Estimated by a model fitted to DFT

V(110) bonded to PbO(001) (litharge structure) by ML-r²SCAN+rVV10 (remark: this method failed a lab check: a work of adhesion's change between two substrates) -> work of separation W_sep 0.9 J m-2
Pm-3m NdHg(100) on I41/amd YSi2(101) by ML-r²SCAN+rVV10 -> work of separation W_sep 2.6 J m-2
Ti(0001)/BaAg2(011) by ML-r²SCAN+rVV10 -> work of separation W_sep 2 J m-2
Cmce CoGe2(110) on P21/c Co2Al9(011) by ML-r²SCAN+rVV10 -> work of separation W_sep 2.9 J m-2
Cr(110) on VN(001) (rock salt structure) by ML-r²SCAN+rVV10 (remark: this method has passed no lab check, and failed one on pairs that react) -> work of separation W_sep 3.2 J m-2
SnSe2(0001)/cubic GaN(111)A by ML-r²SCAN+rVV10 -> work of separation W_sep 1.1 J m-2
ThGe(100)/PdGa(100) by ML-r²SCAN+rVV10 -> work of separation W_sep 2 J m-2
SrH2(001)/CaO(100) by ML-r²SCAN+rVV10 -> work of separation W_sep 0.7 J m-2
PbClF(001)/CoCr2O4(100) by ML-r²SCAN+rVV10 -> work of separation W_sep 1 J m-2
Bi2O2Se(112)/K2PtCl4(201) by ML-r²SCAN+rVV10 -> work of separation W_sep 0.4 J m-2
FeRh(100)/YPt2(110) by ML-r²SCAN+rVV10 -> work of separation W_sep 3.6 J m-2
Pnma NiSi(011) on Pm-3n Mo3Ga(100) by ML-r²SCAN+rVV10 -> work of separation W_sep 4.2 J m-2
Pt(111)/BaCu2S2(001) by ML-r²SCAN+rVV10 (remark: this method failed a lab check: work of separation) -> work of separation W_sep 2.3 J m-2
Mo(110)/TaAs2(10-1) by ML-r²SCAN+rVV10 -> work of separation W_sep 3 J m-2
HfRu(100)/YbIn(110) by ML-r²SCAN+rVV10 -> work of separation W_sep 3.4 J m-2
FeAl3Si2(001)/V2AlC(0001) by ML-r²SCAN+rVV10 -> work of separation W_sep 4.1 J m-2
Ti2AlN(0001)/LiNbO2(0001) by ML-r²SCAN+rVV10 (remark: this method failed a lab check: work of separation) -> work of separation W_sep 1.1 J m-2
ZnIn2Se4(100)/Si(100) by ML-r²SCAN+rVV10 -> work of separation W_sep 1.4 J m-2
LaCuO3(01-12)/Cu6Sn5(001) by ML-r²SCAN+rVV10 -> work of separation W_sep 2.8 J m-2
Ti3SiC2(10-12)/Cu2CdSnTe4(001) by ML-r²SCAN+rVV10 (remark: this method failed a lab check: work of separation) -> work of separation W_sep 1.2 J m-2
NdCd(100)/Ba2In2O5(100) by ML-r²SCAN+rVV10 (remark: this method failed a lab check: work of separation) -> work of separation W_sep 4.3 J m-2
Fddd TiSi2(001) on Pnma SnSe(100) by ML-r²SCAN+rVV10 (remark: this method failed a lab check: work of separation) -> work of separation W_sep 1 J m-2
TlAlF4(001)/hexagonal CdSe(11-20) by ML-r²SCAN+rVV10 -> work of separation W_sep 0.3 J m-2
K(110)/Co2Si(100) by ML-r²SCAN+rVV10 -> work of separation W_sep 1.3 J m-2
Ir(111)/Ir3Si(101) by ML-r²SCAN+rVV10 -> work of separation W_sep 5.1 J m-2
Li(110) bonded to VC(110) (rock salt structure) by ML-r²SCAN+rVV10 (remark: this method has passed no lab check, and failed one on pairs that react) -> work of separation W_sep 2.9 J m-2
NbPd3(001)/Hf2Te(100) by ML-r²SCAN+rVV10 -> work of separation W_sep 2.9 J m-2
Ag3Sn(001)/MoB(001) by ML-r²SCAN+rVV10 -> work of separation W_sep 2.2 J m-2
Be(0001)/Ba2PdF6(100) by ML-r²SCAN+rVV10 (remark: this method failed a lab check: work of separation) -> work of separation W_sep 1.2 J m-2
Pm-3m SrTl(110) on P63mc MoN(11-20) by ML-r²SCAN+rVV10 -> work of separation W_sep 2 J m-2
I-43d Y2C3(100) on Fd-3m Si(100) by ML-r²SCAN+rVV10 (remark: this method failed a lab check: work of separation) -> work of separation W_sep 2.5 J m-2
ScRh3(111)/NdSF(001) by ML-r²SCAN+rVV10 (remark: this method failed a lab check: work of separation) -> work of separation W_sep 2 J m-2